# A fitted model's guesses for possibly hypothetical materials (not first-principles results)

- MnPt(110) deposited on La2O2Se(0001): ML-r2SCAN+rVV10 (remark: this method failed a lab check) work of interfacial separation 1.47 J m⁻²
- BiInO3(110) deposited on BiAlO3(11-20): ML-r2SCAN+rVV10 (remark: this method failed a lab check) work of interfacial separation 2.08 J m⁻²
- SrO2(001) deposited on BeTe(100): ML-r2SCAN+rVV10 (remark: this method failed a lab check) work of interfacial separation 1.18 J m⁻²
- Ti3InN(111) deposited on ZnAl2Se4(100): ML-r2SCAN+rVV10 (remark: this method failed a lab check) work of interfacial separation 1.69 J m⁻²